Estimates, from a fitted model

Each compound, then its ML-estimated elastic constant C44 [gigapascals]
TiV2 30.9
Nb0.909B1.9Si0.1 230
Cd3F13K3Sn2 12.7
ErGeRh3 78
Ta0.96Sn0.04 80
AlF6Rh (R-3) 74
SeSn5Te4 17.9